The following values are all machine-learning estimates of the named functional's results, rather than calculations or measurements. Some random noise has been added.

The predicted interfacial work of separation (both surfaces relaxed, impurity retained by the one that binds it more strongly) for In(101) on Ti-ended Ti5Si3(0001) (Mn5Si3 structure) with Zr at 0.81 monolayer coverage where the two meet (remark: not checked against measurements), using estimated r2SCAN, is 2.3 J/m².
When a pair of adjacent defects in SiGe, ordered as zinc blende (the real alloy is random) comprising substitutional Sr on the Ge site and the Co_i defect (remark: all defects neutral) is treated with estimated HSE06, the pairwise binding energy is 2.7 eV.
The interstitial trapping energy (energy before capture minus energy after, neutral charge states throughout) for a monovacancy with one Ge substituted in its first shell in Si (Fd-3m) with one B atom in an interstitial position attached, according to estimated HSE06, is 7.6 eV.
For reference, the estimated r2SCAN+rVV10 film-substrate work of separation (including relaxation, with the impurity remaining on the surface where it is more stable) for an interface holding 4.9e14 atoms/cm² of O between In(101) and fluorite-type NiSi2(110) (remark: this method has passed no lab check, and failed one on pairs that react) is 0.83 J/m2.
The entry for interstitial Zn adjacent to interstitial Zn in silicon records the estimated HSE06 neutral-pair binding energy (positive when the pair is more stable than its separate neutral parts) as 0.8 eV.
Property: incremental interstitial binding energy; system: the Ni interstitial trapped by a monovacancy with two Al substituted in its first shell in Ge (Fd-3m) (remark: all defects neutral); estimated HSE06 value: about 2.72 eV.
Property: interfacial segregation energy; system: Os (hcp) on Si(001) with the Zr_i defect at the interface (remark: an idealized interface); estimated r2SCAN value: about -2.8 eV.
Within estimated HSE06, the defect-pair binding energy (all species neutral, positive for attraction) for the nearest-neighbour pair of one Hf atom in place of a host B atom and one S atom in place of a host N atom in cubic BN comes to -0.3 eV.
System: a single Co atom replacing Al directly beside the Cl_O substitutional defect in Al2O3 (R-3c); functional: estimated HSE06; binding energy (cost of moving the two defects far apart, all species neutral): 2.0 eV.
We report the estimated r2SCAN interfacial work of separation for an overlayer of Cr(110) on TiO2(100) (rutile structure) with 6.2 atoms of C per square nanometre at the buried interface (remark: not checked against measurements) as 1.2 J/m2.
Note that the estimated HSE06 pair dissociation energy (energy needed to split the neutral pair into isolated neutral defects) for a single W interstitial immediately neighbouring Co at a site normally held by C in C is about 3.8 eV.
Modelling Cd at a site normally held by Si in the first coordination shell of substitutional Ba on the Ge site in SiGe with estimated HSE06, one finds that the neutral-pair binding energy (positive when the pair is more stable than its separate neutral parts) is 1.1 eV.
